Output of a DFT surrogate for real and hypothetical materials (not first-principles results):

ML-HSE06+SOC run on Ga0.1875In0.8125As/In0.125Al0.875As0.25Sb0.75 heterostructure on GaAs0.5Sb0.5(110) (remark: this method failed a lab check) finished: hole barrier from the first layer into the second = -0.3 eV
ML-HSE06+SOC run on Al0.625In0.375Sb/Hg0.125Cd0.3125Mg0.5625Se heterostructure on InP(001) (remark: this method failed a lab check) finished: hole barrier from the first layer into the second = 1.9 eV